Estimated by a model fitted to DFT

At the ML-estimated r²SCAN+rVV10 level, P63/mmc Dy(10-10) on Fm-3m NaCl(100) (remark: this method failed a lab check: work of separation) shows an ideal work of separation of 0.38 J/m².
At the ML-estimated r²SCAN+rVV10 level, an Ir(111)/CrB-type TaB(111) stack (remark: this method has passed no lab check, and failed one on pairs that react) shows an ideal work of separation of 5.25 J/m².
At the ML-estimated r²SCAN+rVV10 level, RbDyO2(10-14) grown on CuGaS2(110) shows an ideal work of separation of 0.79 J/m².
According to ML-estimated r²SCAN+rVV10, tetragonal YSi2(001) grown on CuAl(10-1) has an ideal work of separation of 2.24 J/m².